Q: What does ML-r2SCAN give for In2Hg4O(SO3)6 in Fd-3m, cubic (remark: without LO-TO splitting)?
A: The highest zone-center phonon is 1092 cm⁻¹.

Q: What does ML-r2SCANh give for iron phosphide (FeP4) in P2_1/c, monoclinic (remark: without LO-TO splitting)?
A: The highest zone-center phonon is 531 cm⁻¹.

Task: estimate the ML-r2SCAN+rVV10 result for Bi2Mg10Te7 in Cmc21 (remark: without LO-TO splitting).
Answer: highest zone-center phonon 307 cm⁻¹

Task: estimate the ML-r2SCAN result for radium yttrium iron oxide (Ra6Y4Fe2O15) in P2_1/c, monoclinic (remark: without LO-TO splitting).
Answer: highest zone-center phonon 703 cm⁻¹

Q: What does ML-r2SCAN+rVV10 give for K2Li2SiSnS6 in P-1 (remark: without LO-TO splitting)?
A: The highest zone-center phonon is 553 cm⁻¹.

Task: estimate the ML-HSEsol result for Pb2SBr2 in C2/m, monoclinic (remark: without LO-TO splitting).
Answer: highest zone-center phonon 282 cm⁻¹

Q: What does ML-r2SCAN0 give for Na3Sc(BO3)2 in P-3m1, trigonal (remark: without LO-TO splitting)?
A: The highest zone-center phonon is 1364 cm⁻¹.

Q: What does ML-r2SCAN give for ReTcSe2S2 in P-1 (remark: without LO-TO splitting)?
A: The highest zone-center phonon is 429 cm⁻¹.

Q: What does ML-r2SCAN give for potassium yttrium fluoride (KYF4) in P4/mmm, tetragonal (remark: without LO-TO splitting)?
A: The highest zone-center phonon is 413 cm⁻¹.

Task: estimate the ML-r2SCAN+rVV10 result for Ba[Tl(OH)4]2 in P-1, triclinic (remark: without LO-TO splitting).
Answer: highest zone-center phonon 3697 cm⁻¹

Task: estimate the ML-r2SCAN result for Zn2ScPaO6 in R3 (remark: without LO-TO splitting).
Answer: highest zone-center phonon 708 cm⁻¹

Q: What does ML-r2SCAN+U give for NaSr7UBi14O31 in P-1, triclinic (remark: without LO-TO splitting)?
A: The highest zone-center phonon is 685 cm⁻¹.

Q: What does ML-HSEsol give for Sr2TeBr2 in C2/m, monoclinic (remark: without LO-TO splitting)?
A: The highest zone-center phonon is 154 cm⁻¹.

Q: What does ML-r2SCAN give for K2Mg2V3GaO12 in P2_12_12_1, orthorhombic (remark: without LO-TO splitting)?
A: The highest zone-center phonon is 980 cm⁻¹.

Q: What does ML-r2SCANh give for hafnium titanium aluminum oxide (HfTi3Al2O11) in P-1, triclinic (remark: without LO-TO splitting)?
A: The highest zone-center phonon is 854 cm⁻¹.

Task: estimate the ML-r2SCAN result for rhodium magnesium hafnium oxide (Rh2MgHfO6) in P2_1/c, monoclinic (remark: without LO-TO splitting).
Answer: highest zone-center phonon 692 cm⁻¹

Task: estimate the ML-r2SCAN+rVV10 result for mercury cadmium telluride (HgCd2Te3) in Cc, monoclinic (remark: without LO-TO splitting).
Answer: highest zone-center phonon 153 cm⁻¹

Q: What does ML-r2SCAN give for Sr2NF in R3m, rhombohedral (remark: without LO-TO splitting)?
A: The highest zone-center phonon is 432 cm⁻¹.

Q: What does ML-r2SCAN give for LaRh2 in Fd-3m (remark: without LO-TO splitting)?
A: The highest zone-center phonon is 212 cm⁻¹.

Q: What does ML-r2SCAN give for CdSiP in I2_12_12_1, orthorhombic (remark: without LO-TO splitting)?
A: The highest zone-center phonon is 481 cm⁻¹.

Task: estimate the ML-r2SCAN+U result for magnesium zinc cadmium fluoride (MgZnCdF6) in P-31c, trigonal (remark: without LO-TO splitting).
Answer: highest zone-center phonon 521 cm⁻¹

Q: What does ML-r2SCAN give for SiI2O6 in Cm, monoclinic (remark: without LO-TO splitting)?
A: The highest zone-center phonon is 941 cm⁻¹.

Q: What does ML-r2SCAN give for platinum silicide (Pt6Si5) in P2_1/m, monoclinic (remark: without LO-TO splitting)?
A: The highest zone-center phonon is 467 cm⁻¹.

Q: What does ML-r2SCAN+rVV10 give for Ba3Sb2P4 in C2/c, monoclinic (remark: without LO-TO splitting)?
A: The highest zone-center phonon is 358 cm⁻¹.

Task: estimate the ML-r2SCAN+rVV10 result for silver aluminum tin sulfide (AgAlSnS4) in I-4, tetragonal (remark: without LO-TO splitting).
Answer: highest zone-center phonon 442 cm⁻¹

Q: What does ML-r2SCAN give for LiSiNbO5 in Pnma, orthorhombic (remark: without LO-TO splitting)?
A: The highest zone-center phonon is 1098 cm⁻¹.

Q: What does ML-r2SCANh give for Ac2B4O9 in Pbam (remark: without LO-TO splitting)?
A: The highest zone-center phonon is 1403 cm⁻¹.

Q: What does ML-HSE06 give for KSb3H in P1, triclinic (remark: without LO-TO splitting)?
A: The highest zone-center phonon is 1808 cm⁻¹.

Task: estimate the ML-r2SCAN+rVV10 result for rubidium lithium thallium nitride (Rb2LiTlN2) in Cmce, orthorhombic (remark: without LO-TO splitting).
Answer: highest zone-center phonon 637 cm⁻¹

Task: estimate the ML-r2SCAN result for LaNiInRuO6 in P-1 (remark: without LO-TO splitting).
Answer: highest zone-center phonon 663 cm⁻¹

Q: What does ML-r2SCAN give for Sm4O4Se3 in Amm2, orthorhombic (remark: without LO-TO splitting)?
A: The highest zone-center phonon is 508 cm⁻¹.

Q: What does ML-r2SCAN give for Y2Ni2O2AsSe in P4mm, tetragonal (remark: without LO-TO splitting)?
A: The highest zone-center phonon is 499 cm⁻¹.